Machine-learning estimates, not calculations

According to estimated HSE06 hybrid DFT, the B–F complex (B_In–F_P) in zinc-blende indium(III) phosphide has a binding energy E_b for B_In[0] + F_P[0] -> (B_In–F_P)[0] (positive = bound) of 0.7 eV.

According to surrogate HSE06 hybrid DFT, the Lu–Te complex (Lu_Hf–Te_O) in monoclinic hafnium dioxide has a binding energy E_b for Fermi level at the host's own trapped hole's level (positive = bound) of 1.48 eV.

According to ML-HSE06 hybrid DFT, the K–O complex (K_Zr–Oᵢ) in monoclinic zirconium oxide (P2₁/c, #14) has a binding energy E_b for Fermi energy at mid-gap (positive = bound) of 0.56 eV.

At the surrogate HSE06 hybrid DFT level, Ru on Ge's site next to a vacancy of Si in zinc-blende SiGe (F-43m) (an ordered alloy) (remark: shallow levels aren't counted) shows a (+1/0) donor level above the valence band of 0.12 eV.

According to ML-estimated HSE06 hybrid DFT, P on O's site next to Y on Ga's site in beta-Ga2O3 (C2/m) has a binding energy E_b for Fermi energy at the conduction band edge (positive = bound) of -0.45 eV.

According to ML-HSE06 hybrid DFT, the Ag–P complex (Ag_Ge–P_O) in α-quartz germanium oxide (remark: shallow levels aren't counted) has a (-2/-3) triple acceptor level above the valence band of 5 eV.

At the estimated HSE06 hybrid DFT level, the P–vacancy complex (P_O–V_Ti) in rutile titania (P4₂/mnm, #136) shows a binding energy E_b for P_O[+5] + V_Ti[-4] -> (P_O–V_Ti)[+1] (positive = bound) of 3.35 eV.

According to estimated HSE06 hybrid DFT, the As–Re complex (As_O–Re_Zn) in zincite (zinc(II) oxide) has a binding energy E_b for Fermi energy at mid-gap (positive = bound) of 1.93 eV.

At the ML-estimated HSE06 hybrid DFT level, Ca on Al's site next to Fe on Al's site in α-Al2O3 (R-3c) shows a binding energy E_b for Ca_Al[0] + Fe_Al[+1] -> (Ca_Al–Fe_Al)[+1] (positive = bound) of 0.87 eV.

According to surrogate HSE06 hybrid DFT, the Al–K complex (Al_W–Kᵢ) in 2H-tungsten diselenide has a binding energy E_b for Al_W[-3] + Kᵢ[+1] -> (Al_W–Kᵢ)[-2] (positive = bound) of 1.25 eV.

According to surrogate HSE06 hybrid DFT, B on C's site next to interstitial Co in C (Fd-3m) (remark: shallow levels aren't counted) has a (0/-1) acceptor level above the valence band of 5.14 eV.

According to ML-estimated HSE06 hybrid DFT, P on Si's site next to interstitial Ni in diamond cubic Si (Fd-3m) has a binding energy E_b for P_Si[+1] + Niᵢ[0] -> (P_Si–Niᵢ)[+1] (positive = bound) of -0.08 eV.

At the estimated HSE06 hybrid DFT level, the Be–Zn complex (Be_Zn–Zn_Ga) in IGZO (P2/m, #10) (an ordered alloy) shows a binding energy E_b for neutral pair from neutral constituents (positive = bound) of 0.25 eV.

At the ML-predicted r2SCAN meta-GGA level, Mnᵢ diffusion in zircon-type hafnium orthosilicate (2+ charge state) shows a migration barrier of 0.41 eV.

According to estimated r2SCAN meta-GGA, Hᵢ diffusion in bulk 2H-molybdenum(IV) sulfide (1+ charge state) has a migration barrier of 0.84 eV.

At the estimated HSE06 hybrid DFT level, Sr on Cu's site next to interstitial Cl in Cu2O (Pn-3m) shows a binding energy E_b for Sr_Cu[+1] + Clᵢ[0] -> (Sr_Cu–Clᵢ)[+1] (positive = bound) of 0.46 eV.